Machine-learning estimates for real and hypothetical materials

monoclinic CsRbAs<sub>2</sub>S<sub>4</sub> in C2 by ML-DFT (r2SCAN) => r2SCAN gap without the coupling 2.07 eV
K2Rb2Ba2PuThS8 in P-1 by ML-DFT (r2SCAN) => r2SCAN gap without the coupling 0.91 eV
CsTiSe2S in P-1 by ML-DFT (r2SCAN) => r2SCAN gap without the coupling 0.94 eV
monoclinic Cs<sub>2</sub>KBP<sub>2</sub> in C2/c by ML-DFT (r2SCAN) => r2SCAN gap without the coupling 2.04 eV
K2ZnGeS4 in I-4 by ML-DFT (r2SCAN) => r2SCAN gap without the coupling 3.07 eV
Na2SnCl4 in Fmm2 by ML-DFT (r2SCAN) => r2SCAN gap without the coupling 2.93 eV
triclinic C<sub>16</sub>H<sub>10</sub>ZnN<sub>4</sub>O<sub>4</sub>Se<sub>2</sub> in P-1 by ML-DFT (r2SCAN) => r2SCAN gap without the coupling 2.32 eV
cubic (NH<sub>4</sub>)<sub>2</sub>LiGaF<sub>6</sub> in Fm-3m by ML-DFT (r2SCAN) => r2SCAN gap without the coupling 7.29 eV
NpHBr6 in C2/m by ML-DFT (r2SCAN) => r2SCAN gap without the coupling 0.77 eV
CuAsSe2 in Pnma by ML-DFT (r2SCAN) => r2SCAN gap without the coupling 0.42 eV
sabinaite (Na<sub>4</sub>Zr<sub>2</sub>TiO<sub>4</sub>(CO<sub>3</sub>)<sub>4</sub>) by ML-DFT (r2SCAN) => r2SCAN gap without the coupling 3.73 eV
monoclinic CsF<sub>2</sub> in C2/m by ML-DFT (r2SCAN) => r2SCAN gap without the coupling 2.77 eV
tetragonal rubidium calcium niobate in P4/mmm by ML-DFT (r2SCAN) => r2SCAN gap without the coupling 2.05 eV
triclinic Ba<sub>42</sub>As<sub>15</sub>P<sub>7</sub>N<sub>8</sub> in P-1 by ML-DFT (r2SCAN) => r2SCAN gap without the coupling 0.69 eV
tetragonal Sr<sub>2</sub>InO<sub>3</sub>Cl in P4/nmm by ML-DFT (r2SCAN) => r2SCAN gap without the coupling 2.88 eV
tetragonal silicon(IV) fluoride in I4<sub>1</sub>/a by ML-DFT (r2SCAN) => r2SCAN gap without the coupling 8.21 eV
trigonal BiGaV<sub>2</sub>O<sub>8</sub> in P-3m1 by ML-DFT (r2SCAN) => r2SCAN gap without the coupling 3.08 eV
Li2HfTeSe2 in P21/c by ML-DFT (r2SCAN) => r2SCAN gap without the coupling 0.94 eV
hexagonal LiSmS<sub>2</sub> in P6<sub>3</sub>/mmc by ML-DFT (r2SCAN) (remark: 4f levels left out) => r2SCAN gap without the coupling 2.26 eV
monoclinic CaAsN in C2 by ML-DFT (r2SCAN) => r2SCAN gap without the coupling 0.51 eV
KNaAcLuF8 in Pmm2 by ML-DFT (r2SCAN) => r2SCAN gap without the coupling 7.20 eV
triclinic Cs<sub>3</sub>Tl<sub>2</sub>Ge<sub>3</sub>S<sub>2</sub>Br<sub>15</sub> in P-1 by ML-DFT (r2SCAN) => r2SCAN gap without the coupling 2.22 eV
hexagonal Ra<sub>7</sub>Sr<sub>7</sub>H<sub>24</sub>F<sub>4</sub> in P-6 by ML-DFT (r2SCAN) => r2SCAN gap without the coupling 3.68 eV
orthorhombic Sc<sub>3</sub>WO<sub>7</sub> in C222<sub>1</sub> by ML-DFT (r2SCAN) => r2SCAN gap without the coupling 0.87 eV